crystal  space group  theory  conduction spin splitting coefficient α [eV Å]
C12H12N2O4  P-1  ML-r2SCAN + SOC  0.0000
Na4HI3  Cmmm  ML-r2SCAN + SOC  0.0000
Sr2GdTaO6  Fm-3m  ML-r2SCAN + SOC  0.0000
Cs2CeS3O12  R-3m  ML-r2SCAN + SOC  0.0000
beta-NaBH4  P4_2/nmc  ML-r2SCAN + SOC  0.0000
LaCaBTe3  Cmcm  ML-r2SCAN + SOC  0.0000
C2H18MgN2O12S2  P-1  ML-r2SCAN + SOC  0.0000
Ba2CePaO6  Fm-3m  ML-r2SCAN + SOC  0.0003
Na2KAsBr6  P3m1  ML-r2SCAN + SOC  0.1660
WO2F2  Pmc2_1  ML-r2SCAN + SOC  0.4622
PdMgHg2F6  C2/m  ML-r2SCAN + SOC  0.0000
InBaNaS3  Pnma  ML-r2SCAN + SOC  0.0000